Estimates from a network trained on simulations (not first-principles results)

1. a-ZrO2/crystalline TaYN2 interface: ML-r2SCAN meta-GGA (remark: a learned potential made the glass; this method failed a lab check) WF_eff 3.59 eV
2. amorphous W52Ni38N10: ML-r2SCAN meta-GGA (remark: a learned potential made the glass) energy of formation ΔE_f 0.17 eV per atom
3. Ca2Sb2Sr (P-3m1, No. 164), (10-11) slab: ML-r²SCAN+rVV10 E_vac − E_VBM 3.70 eV
4. Ag0.5K0.5NbO3/Na0.5K0.5TaO3 interface, pseudomorphic on KNbO3(001): an ML model of a dielectric-dependent hybrid+SOC (remark: this method failed a lab check) barrier height for holes going from the first layer to the second layer 0.44 eV
5. Cu6PS5Br (P-1), (112) surface: ML-r2SCAN meta-GGA surface energy per unit area 0.29 J/m²
6. Pd3Te4Y (Pm-3n, No. 223), (211) slab: an ML model of the study of adsorption in HSE06 (starting from r²SCAN's structures) E_ads(F) from HSE06 -0.76 eV
7. AlLa2Po6Sc (P21/c, No. 14): ML-HSE06 hybrid DFT estimated bandgap energy 0.99 eV
8. Al6Mg4O12Se (I-43m, No. 217): ML-HSE06 hybrid DFT estimated bandgap energy 5.21 eV
9. BeP2Sr2 (P-3m1, No. 164), Be self-interstitial (Be_{i}): ML-r²SCAN+rVV10 with HSE06 band edges (remark: further charges may be stable) (+/0) thermodynamic transition level above the valence band edge 1.26 eV
10. ScCu on 6H-SiC(000-1): ML-r²SCAN with HSE06 band edges (remark: this method failed a lab check) E_c − E_F at the interface 1.04 eV
11. CoPtRuSc (F-43m, No. 216): ML-r2SCAN meta-GGA plasma frequency ω_p 4.12 eV
12. BaO7P2Sr (Pnma, No. 62): ML-PBE0 ε_s 8.8